Estimates, from a fitted model

For each compound: ML-estimated fundamental band gap [eV]; ML-estimated bulk modulus K [GPa]; ML-estimated average atomic volume [Å³ per atom]
Fe2O5Sm, 1.6 160 11.94
Pb0.3Sn0.7Se, 0.28 49 27.5
Ba3Bi3F7O4, 3.8 55 17.42
Sc1.5Ga0.5CdSe4, 1.6 66 24.7
As4Hg2O18Te3, 3.6 48 14.27
As3ClS10Sr3 (Pca21), 2.4 31 24.8
AlNiRbSe3, 1.2 23 26.5
SnH5CI1.27Br1.73N2, 2.0 10 18.98